Approximate values from a learned model (not first-principles results).

F-43m ZrCoBi(110) on P2/c GdTaO4(010), fit 2 by ML-r²SCAN+rVV10 with HSE06 band edges (remark: 4f levels left out) -> valence band offset (ZrCoBi relative to GdTaO₄) 4.18 eV